Estimated by a model fitted to DFT

According to surrogate r²SCAN+rVV10, R-3c NdAlO3(10-14) on Pnma GdAlO3(100) has a work of separation of 3.3 J/m². At the surrogate r²SCAN+rVV10 level, a film of Cr3C2(100) on orthorhombic SrZrO3(010) (remark: this method failed a lab check: work of separation) shows a work of separation of 2.3 J/m². According to surrogate r²SCAN+rVV10, a film of CoPt(101) on Hf3Si2(100) has a work of separation of 4 J/m². At the surrogate r²SCAN+rVV10 level, a TiN(001) coating on BeAl2O4(100) (olivine structure) (remark: this method failed a lab check: a work of adhesion's change between two substrates) shows a work of separation of 1.1 J/m². At the surrogate r²SCAN+rVV10 level, a film of Ni5Ge3(100) on InGaSb2(100) [zincblende (110)] (remark: this method failed a lab check: work of separation) shows a work of separation of 1.9 J/m². According to surrogate r²SCAN+rVV10, a film of NbIr3(110) on Ta4AlC3(0001) has a work of separation of 6.2 J/m². According to surrogate r²SCAN+rVV10, a film of V2GaC(0001) on Pd2B(101) has a work of separation of 4.8 J/m². At the surrogate r²SCAN+rVV10 level, P42/mnm TaO2(100) on P-3m1 CaMg2Bi2(10-11) (remark: this method failed a lab check: work of separation) shows a work of separation of 0.6 J/m². At the surrogate r²SCAN+rVV10 level, a film of Ti5Si3(10-10) on cubic GeTe(110) (remark: this method failed a lab check: work of separation) shows a work of separation of 2.7 J/m². According to surrogate r²SCAN+rVV10, a film of HoRh(110) on Y3TaO7(110) (remark: this method failed a lab check: work of separation) has a work of separation of 1.8 J/m². At the surrogate r²SCAN+rVV10 level, a film of Pd3Te2(010) on hexagonal NbN(10-10) shows a work of separation of 1.3 J/m². According to surrogate r²SCAN+rVV10, a film of CaHCl(001) on Cs2TeCl6(100) has a work of separation of 0.2 J/m². At the surrogate r²SCAN+rVV10 level, a film of TiAl(001) on Ta2B(211) shows a work of separation of 4.9 J/m². At the surrogate r²SCAN+rVV10 level, a film of NiTe2(0001) on Hf3AlN(001) shows a work of separation of 2.1 J/m². According to surrogate r²SCAN+rVV10, a film of Pb(111) on LiCl(100) (remark: this method failed a lab check: work of separation) has a work of separation of 0.3 J/m². At the surrogate r²SCAN+rVV10 level, a film of PrMg(100) on TiTe2(0001) shows a work of separation of 1.6 J/m².